formula, theory, remark, ΦBn [eV]
Pd(100)/Ba3As2O8(01-12) stack, ML-r2SCAN+rVV10 with HSE06 band edges, this method failed a lab check, 2.8
VTc(110)/BaCu2O2(112) stack, ML-r2SCAN+rVV10 with HSE06 band edges, this method failed a lab check, 0.6
Ag(111)/Ca3PN(110) stack, ML-r2SCAN+rVV10 with HSE06 band edges, this method failed a lab check, 1.7
CoSi2(111)/Ba2OTe(001) stack, ML-r2SCAN+rVV10 with HSE06 band edges, this method failed a lab check, 1.2
P63/mmc Sm(0001) on P42/mnm MgF2(110), ML-r2SCAN+rVV10 with HSE06 band edges, this method failed a lab check; 4f levels left out, 1.9
"ErMg(100)/InN(10-10) stack, lattice match 2", ML-r2SCAN+rVV10 with HSE06 band edges, this method failed a lab check; 4f levels left out, -0.9
Ni3Se2(01-12)/PbSe(100) stack, ML-r2SCAN+rVV10 with HSE06 band edges, this method failed a lab check, 0.0
Fd-3m LaRh2(111) on R-3c RhF3(01-12), ML-r2SCAN+rVV10 with HSE06 band edges, this method failed a lab check, 1.5
"ZrB12(100)/Sr2TiO4(001) stack, lattice match 2", ML-r2SCAN+rVV10 with HSE06 band edges, this method failed a lab check, -0.1
P4/mmm FePt(001) on R-3m Ba2NF(10-14), ML-r2SCAN+rVV10 with HSE06 band edges, this method failed a lab check, 0.5
Hf5Te4(110)/ZnO(11-20) stack, ML-r2SCAN+rVV10 with HSE06 band edges, this method failed a lab check, -0.1
NbTe4(111)/4H SiC(10-10) stack, ML-r2SCAN+rVV10 with HSE06 band edges, this method failed a lab check, 1.6
"Cu2GeTe3(101)/BeS(100) stack, lattice match 2", ML-r2SCAN+rVV10 with HSE06 band edges, this method failed a lab check, 2.1
Pm-3m TiIr3(100) on F-43m SiC(100), ML-r2SCAN+rVV10 with HSE06 band edges, this method failed a lab check, 0.6
La10Si8O3(10-10)/ZnSe(111)A stack, ML-r2SCAN+rVV10 with HSE06 band edges, this method failed a lab check, 0.5
Fd-3m TiW(110) [bcc (110)] on R-3m Ba2NF(10-14), ML-r2SCAN+rVV10 with HSE06 band edges, this method failed a lab check, 0.1
FePd(001)/C-type Pr2O3(100) stack, ML-r2SCAN+rVV10 with HSE06 band edges, this method failed a lab check; 4f levels left out, 1.5
Au(111)/CdSnAs2(100) stack, ML-r2SCAN+rVV10 with HSE06 band edges, this method failed a lab check, -0.1
Ni3P(110)/hexagonal GaN(10-10) stack, ML-r2SCAN+rVV10 with HSE06 band edges, this method failed a lab check, 1.4
Im-3m Fe(110) on P21/c As2S3(010), ML-r2SCAN+rVV10 with HSE06 band edges, this method failed a lab check, 1.6
δ-NbN(100)/Si2N2O(100) stack, ML-r2SCAN+rVV10 with HSE06 band edges, this method failed a lab check, 3.7
P4/mmm FePd(001) on P4/mbm RbAlF4(001), ML-r2SCAN+rVV10 with HSE06 band edges, this method failed a lab check, 5.5
"Sr(10-11)/Ta2O5(110) stack, lattice match 3", ML-r2SCAN+rVV10 with HSE06 band edges, this method failed a lab check, 0.3
Pt(100)/Sr2Si(001) stack, ML-r2SCAN+rVV10 with HSE06 band edges, this method failed a lab check, 0.5